{"formula": "Sc2SnS5", "sg": "C2/m, monoclinic", "xc": "ML-DFT-r2SCAN", "remark": "without LO-TO splitting", "highest phonon wavenumber at q = 0 (without LO–TO splitting) [cm^-1]": 366}
{"formula": "Sr3NF3", "sg": "Pm-3m", "xc": "ML-DFT-r2SCAN", "remark": "without LO-TO splitting", "highest phonon wavenumber at q = 0 (without LO–TO splitting) [cm^-1]": 298}
{"formula": "KNa5Sn8SeO22", "sg": "Pnnm, orthorhombic", "xc": "ML-DFT-r2SCAN", "remark": "without LO-TO splitting", "highest phonon wavenumber at q = 0 (without LO–TO splitting) [cm^-1]": 789}
{"formula": "Ac3La2Cu3PtO12", "sg": "P-1, triclinic", "xc": "ML-DFT-r2SCAN", "remark": "without LO-TO splitting", "highest phonon wavenumber at q = 0 (without LO–TO splitting) [cm^-1]": 632}